According to an ML model of a learned potential, glassy Si$_{0.5}$Sr$_{0.47}$Ti$_{0.03}$O$_{0.81}$N$_{0.48}$ has a volumetric mass density of 3.7 g cm⁻³. At the ML model of a learned potential level, glassy La$_{2}$O$_{3}$-SiO$_{2}$-TiO$_{2}$ (molar ratio 41.8:45.4:12.8) shows a volumetric mass density of 5.0 g cm⁻³. At the ML model of a learned potential level, glassy Se$_{48}$As$_{34}$Sb$_{18}$ shows a volumetric mass density of 4.7 g cm⁻³. According to an ML model of a learned potential, glassy La$_{2}$O$_{3}$-SrO-SiO$_{2}$ (molar ratio 29.9:42.9:27.3) has a volumetric mass density of 5.0 g cm⁻³. At the ML model of a learned potential level, amorphous Ge35Ga10Se55 shows a volumetric mass density of 4.6 g cm⁻³. According to an ML model of a learned potential, glassy Se$_{69}$Sn$_{31}$ has a volumetric mass density of 4.7 g cm⁻³. According to an ML model of a learned potential, glassy Se$_{71}$Ge$_{23}$S$_{6}$ has a volumetric mass density of 3.8 g cm⁻³. At the ML model of a learned potential level, glassy Si$_{0.88}$La$_{0.06}$Ta$_{0.06}$O$_{1.29}$N$_{0.48}$ shows a volumetric mass density of 3.1 g cm⁻³.